A fitted model's guesses for materials that may not exist (not first-principles results):

Compound; Symmetry; System; Theory; IP [eV]
Sr3Sn2Se5; C2; (11-1) surface; ML-r²SCAN+rVV10; 4.44
orthorhombic OsMo7S16(0 1 1) surface; Amm2, no. 38; -; ML-r²SCAN+rVV10; 5.39